Surrogate-model predictions

ML-predicted r2SCAN+rVV10 run on cubic NaBr(110) deposited on orthorhombic Ag2SO4(011) finished: interfacial work of separation = 0.96 J m⁻²
ML-predicted r2SCAN+rVV10 run on I4/mmm Hf3Te2(001) on Fm-3m BaSe(100) (remark: this method failed a lab check: work of separation) finished: interfacial work of separation = 0.33 J m⁻²
ML-predicted r2SCAN+rVV10 run on fcc Cu(110) deposited on tetragonal KN3(100) (remark: this method failed a lab check: work of separation) finished: interfacial work of separation = 0.71 J m⁻²
ML-predicted r2SCAN+rVV10 run on hexagonal YGa2(11-20) deposited on cubic RuAl(111) finished: interfacial work of separation = 4.46 J m⁻²
ML-predicted r2SCAN+rVV10 run on R-3m HgIn(01-12) on Pm-3m YPd3(110) finished: interfacial work of separation = 2.73 J m⁻²
ML-predicted r2SCAN+rVV10 run on zinc-blende BN(110) deposited on SiC(110) [F-43m] finished: interfacial work of separation = 1.89 J m⁻²
ML-predicted r2SCAN+rVV10 run on hexagonal WB2(0001) deposited on rhombohedral Ni3C(01-12) finished: interfacial work of separation = 5.23 J m⁻²
ML-predicted r2SCAN+rVV10 run on cubic PtSn2(111) deposited on hexagonal MoS2(0001) (remark: this method failed a lab check: work of separation) finished: interfacial work of separation = 0.43 J m⁻²
ML-predicted r2SCAN+rVV10 run on P4/mbm V3B2(100) on Pnna BiTaO4(010) (remark: this method failed a lab check: work of separation) finished: interfacial work of separation = 2.26 J m⁻²
ML-predicted r2SCAN+rVV10 run on rutile-type RuO2(110) deposited on cubic CsAu(110) (remark: this method failed a lab check: work of separation) finished: interfacial work of separation = 0.92 J m⁻²
ML-predicted r2SCAN+rVV10 run on cubic Li2AgSb(100) deposited on cubic SnTe(100) finished: interfacial work of separation = 1.01 J m⁻²
ML-predicted r2SCAN+rVV10 run on orthorhombic Cu2SnTe3(121) deposited on hexagonal Cr2AlC(0001) finished: interfacial work of separation = 2.56 J m⁻²
ML-predicted r2SCAN+rVV10 run on orthorhombic ZrGe2(010) deposited on D0a Cu3Al(021) finished: interfacial work of separation = 2.64 J m⁻²
ML-predicted r2SCAN+rVV10 run on Cmc21 WP2(010) on R-3m AgInO2(01-12) (remark: this method failed a lab check: work of separation) finished: interfacial work of separation = 1.31 J m⁻²
ML-predicted r2SCAN+rVV10 run on rhombohedral RbLuSe2(10-14) deposited on orthorhombic InS(010) finished: interfacial work of separation = 0.84 J m⁻²
ML-predicted r2SCAN+rVV10 run on hexagonal Zr3Al3C5(0001) deposited on cubic BeS(111)A (remark: this method failed a lab check: work of separation) finished: interfacial work of separation = 2.36 J m⁻²
ML-predicted r2SCAN+rVV10 run on tetragonal ZrH2(101) deposited on antifluorite Na2Te(110) (remark: this method failed a lab check: work of separation) finished: interfacial work of separation = 0.59 J m⁻²
ML-predicted r2SCAN+rVV10 run on tetragonal Fe2B(101) deposited on hexagonal Re(10-11) finished: interfacial work of separation = 5.09 J m⁻²
ML-predicted r2SCAN+rVV10 run on P4/nmm PaAs2(001) on P4/nmm LaCuOSe(102) (remark: this method failed a lab check: work of separation) finished: interfacial work of separation = 1.41 J m⁻²
ML-predicted r2SCAN+rVV10 run on cubic HoTl(110) deposited on spinel MgSc2S4(100) (remark: this method failed a lab check: work of separation) finished: interfacial work of separation = 1.43 J m⁻²
ML-predicted r2SCAN+rVV10 run on hexagonal WC(10-10) deposited on tetragonal Ag4SiO4(111) (remark: this method failed a lab check: work of separation) finished: interfacial work of separation = 1.48 J m⁻²
ML-predicted r2SCAN+rVV10 run on cubic ZrRu(110) deposited on monoclinic Y2GeO5(20-1) (remark: this method failed a lab check: work of separation) finished: interfacial work of separation = 2.31 J m⁻²
ML-predicted r2SCAN+rVV10 run on hexagonal Mo2GaC(0001) deposited on orthorhombic Pd3S(111) finished: interfacial work of separation = 4.11 J m⁻²
ML-predicted r2SCAN+rVV10 run on AlB2-type ThNi2(10-11) deposited on orthorhombic ZrGe2(001) finished: interfacial work of separation = 2.6 J m⁻²
ML-predicted r2SCAN+rVV10 run on L12 PaIr3(110) deposited on body-centered cubic Nb(100) finished: interfacial work of separation = 5.39 J m⁻²
ML-predicted r2SCAN+rVV10 run on tetragonal YSi2(103) deposited on cubic LuS(100) finished: interfacial work of separation = 1.39 J m⁻²
ML-predicted r2SCAN+rVV10 run on tetragonal TiAlN2(110) [rock salt (100)] deposited on orthorhombic perovskite BaPbO3(100) (remark: this method failed a lab check: work of separation) finished: interfacial work of separation = 3.55 J m⁻²
ML-predicted r2SCAN+rVV10 run on Pm-3m YPd3(110) on Pna21 BiInO3(100) (remark: this method failed a lab check: work of separation) finished: interfacial work of separation = 2.18 J m⁻²
ML-predicted r2SCAN+rVV10 run on trigonal MgO2H2(0001) deposited on trigonal MgAl2C2(10-11) finished: interfacial work of separation = 0.77 J m⁻²
ML-predicted r2SCAN+rVV10 run on orthorhombic Pd2B(101) deposited on rhombohedral CaPtF6(01-12) (remark: this method failed a lab check: work of separation) finished: interfacial work of separation = 0.7 J m⁻²
ML-predicted r2SCAN+rVV10 run on hexagonal WC(10-10) deposited on tetragonal Rb2HgO2(001) (remark: this method failed a lab check: work of separation) finished: interfacial work of separation = 0.42 J m⁻²
ML-predicted r2SCAN+rVV10 run on hexagonal GaS(0001) deposited on orthorhombic SrCaSi(001) finished: interfacial work of separation = 0.79 J m⁻²